# A fitted model's guesses for materials that may not exist

Ag₆Cr₃Ga₂Te₉Y₄ (No. 35) was studied in ML-HSE06 with spin-orbit coupling, where its predicted E_g equals 0.1 eV.

Within ML-G0W0 with spin-orbit coupling, Ba₃O₄Pb (No. 62) is found to have a predicted E_g of 3.8 eV.

Within ML-GW (G₀W₀@r2SCAN), MgO₁₀P₂Sn₂ (No. 43) is found to have a predicted E_g of 6.1 eV.

Within ML-DFT-HSE06, Al₄B₆ClNa₃O₁₆ (No. 8) is found to have a predicted E_g of 6.4 eV.

Within ML-G0W0 with spin-orbit coupling, Be₂₇PoTe₂₆ (No. 156) is found to have a predicted E_g of 2.5 eV.

Within ML-DFT-HSE06, Mn₂Na₃Pu₄Rb₃S₁₂ (No. 156) is found to have a predicted E_g of 1.8 eV.

Within ML-DFT-HSE06, GaGdO₁₂Rb₂Si₄ (No. 15) is found to have a predicted E_g of 6.1 eV.

Within ML-DFT-HSE06, Pa₃PuRb₄S₈ (No. 166) is found to have a predicted E_g of 0.0 eV.

lithium metavanadate (LiVO₃) (No. 148) was studied in ML-HSE06+D3, where its predicted E_g equals 4.1 eV.

Within ML-DFT-HSE06, AlMg₈N (No. 156) is found to have a predicted E_g of 0.0 eV.

Cs4Hf4Ge4Te2MoO21 (P21/c) was studied in ML-DFT-HSE06, where its predicted E_g equals 2.3 eV.

Within ML-DFT-HSE06, Ge₂O₄Sr (No. 2) is found to have a predicted E_g of 4.1 eV.